Predictions of a model fitted to DFT for known or invented materials (not calculations)

ML-DFT (r2SCAN) run on crystalline MoC–a-HfSiO4 interface (remark: a learned potential made the glass) finished: work of adhesion Wad for rigid separation = 0.88 J m-2
ML-DFT (r2SCAN) run on non-crystalline SrSiYON (24.9 at.% Sr, 15.2 at.% Si, 6 at.% Y, 33.5 at.% O and 20.5 at.% N) (remark: a learned potential made the glass) finished: formation energy = -2.37 eV/atom
ML-r²SCAN+rVV10 run on amorphous Cr97Co3 oxynitride with 40% N (remark: a learned potential made the glass) finished: modulus of elasticity = 117 GPa
ML-r²SCAN+rVV10 run on bilayer VFeTe4 (remark: this method failed a lab check) finished: work of separation W_sep = 0.370 J m-2
ML-DFT (r2SCAN) run on Ga4As (No. 65), (010) facet finished: surface energy = 0.38 J m-2
ML-DFT (r2SCAN) run on TiCr2 deposited on c-BN(110) finished: γ_int = 2.97 J m-2
an ML model of a learned potential run on non-crystalline TaSiYON (15.6 at.% Ta, 9.8 at.% Si, 7.2 at.% Y, 63.4 at.% O and 4 at.% N) finished: density (d) = 5.57 g/cm³
ML-DFT (r2SCAN) run on Zn2Co2MoRuW (R3) finished: bulk modulus K = 218 GPa
ML-DFT (r2SCAN) run on BaGdAs (No. 72) finished: shear modulus = 16.5 GPa
ML-DFT (r2SCAN) run on Gd deposited on O-terminated diamond(001) finished: γ_int = -6.80 J m-2
ML-DFT (r2SCAN) run on selenium (No. 194), dilute La dopant finished: ΔH_sol (elemental solute reference) = -3.54 eV
ML-DFT (r2SCAN) run on Nb3In deposited on GaN(000-1) finished: γ_int = 0.27 J m-2
ML-r²SCAN+rVV10 with HSE06 band edges run on NbAs(001)/BaO(100) stack (remark: this method failed a lab check) finished: barrier height ΦBn = 0.08 eV
ML-DFT (r2SCAN) run on calcium in cobalt at 700 K finished: GB segregation free energy = -1.48 eV
ML-hybrid DFT (HSE06) run on Ca2ScTaO6 (No. 14) finished: estimated bandgap = 5.50 eV
an ML model of a dielectric-dependent hybrid + spin-orbit coupling run on β-In0.5Ga1.5O3/β-Al0.25In0.25Ga1.5O3 on β-Ga2O3(010) (remark: this method failed a lab check) finished: band offset VBM(β-In0.5Ga1.5O3) − VBM(β-Al0.25In0.25Ga1.5O3) = 0.03 eV
ML-r²SCAN+U run on calcium tungstate (No. 88), (001) facet finished: ionization potential (IP) = 7.91 eV
ML-RPBE run on Ti6VPd3Ga6Al12 (No. 148), (0001) facet finished: ΔE_H (RPBE) = -0.18 eV
ML-r²SCAN with HSE06's shift run on amorphous La50Mo28Hf22 oxide (remark: a learned potential made the glass; this method failed a lab check) finished: estimated Tauc gap = 4.17 eV
ML-r²SCAN+rVV10 run on 1L-α-In2Se3 (tetrahedral In down) contacted by TiS2 finished: work of adhesion W_adh for rigid separation = 0.24 J m-2
ML-hybrid DFT (HSE06) run on LiTlSe2 (I-42d) finished: estimated bandgap = 1.62 eV
ML-DFT (r2SCAN) run on K2Pt(OH)6 (P-3) (remark: without LO-TO splitting) finished: highest optical phonon frequency at Γ = 3708 cm^-1
ML-hybrid DFT (HSE06) run on Sr2SbGaTe5 (No. 36) finished: estimated bandgap = 0.93 eV
ML-DFT (r2SCAN) run on amorphous Co73B11Mo16 (remark: a learned potential made the glass) finished: formation energy = 0.14 eV/atom
ML-r²SCAN+rVV10 with HSE06 band edges run on monolayer MoSSe (S side down) on PdTe2 (remark: this method failed a lab check) finished: barrier height ΦBn = 0.49 eV
ML-r²SCAN with HSE06 band edges run on Gd2Zn2O5 (No. 62), O vacancy (remark: further charges may be stable) finished: (+/0) charge transition level above the VBM = 2.53 eV
ML-DFT (r2SCAN) run on La3Ir3Ga8 (Immm), (011) surface finished: surface energy = 1.15 J m-2
ML-DFT (r2SCAN) run on Bi5Mg2Al2Pd (No. 127) finished: estimated bandgap = 0.00 eV
ML-DFT (r2SCAN) run on Co4ZnIr3 (No. 12) finished: Drude plasma frequency = 4.51 eV
ML-r²SCAN+D4 run on VS2Br2 (No. 2), (10-1) facet finished: surface energy = 0.17 J m-2
ML-r²SCAN+rVV10 with HSE06 band edges run on Pd16S7(110)/Se(10-10) stack (remark: this method failed a lab check) finished: barrier height ΦBn = 0.89 eV
an ML model of a dielectric-dependent hybrid + spin-orbit coupling run on Ba0.5Pb0.5SnO3/YLuO3 on PrScO3(001) (remark: this method failed a lab check) finished: band offset CBM(YLuO3) − CBM(Ba0.5Pb0.5SnO3) = 3.70 eV